Rough figures, taken from calculations and perturbed at random

crystal  space group  system  functional  remark  result
CdTe  F-43m  Cu migration by the vacancy mechanism, zinc-blende, on Cd's site, paired with a vacancy of Cd, charge -3  approximate DFT-r2SCAN  The guest and the vacancy have formal charges of one sign, so they may repel, and be kept together only by the definition  migration barrier (in all three dimensions) 0.8 eV
ZB AsGa  -  (O_As–V_As) defect complex  approximate DFT-HSE06  the host may rearrange around O_As–v_As(+2); the host may rearrange around O_As–v_As(0); O_As–v_As can rearrange into a lower defect  transition level below conduction band (+2/0) 0.46 eV
4H-SiC  P63mc  Al on Si's site next to interstitial C  approximate DFT-HSE06  -  transition level above valence band (0/-1) 2.16 eV
baddeleyite-type HfO2  -  (Sn_Hf–Sr_Hf) defect complex  approximate DFT-HSE06  the host may rearrange around Sn_Hf–Sr_Hf(0)  transition level above valence band (0/-2) 0.86 eV
alpha-quartz SiO2  P3221  C on O's site next to interstitial Cu  approximate DFT-HSE06  -  transition level above valence band (+1/0) 3.55 eV
alpha-Al2O3  R-3c  Zn on Al's site next to interstitial H  approximate DFT-HSE06  -  transition level above valence band (+2/+1) 0.59 eV
diamond-cubic Ge  -  (S_Ge–V_Ge) defect complex  approximate DFT-HSE06  -  binding energy (positive if they attract) (S_Ge(+2) + v_Ge(-1) → S_Ge–v_Ge(+1)) 2.07 eV
α-GaN  -  (Mg_Ga–V_Ga) defect complex  approximate DFT-HSE06  Mg_Ga–v_Ga(+2) can rearrange into a lower defect; the host may rearrange around Mg_Ga–v_Ga(+2); Mg_Ga–v_Ga can rearrange into a lower defect  binding energy (positive if they attract) (Mg_Ga(0) + v_Ga(+1) + h⁺ → Mg_Ga–v_Ga(+2)) 1.92 eV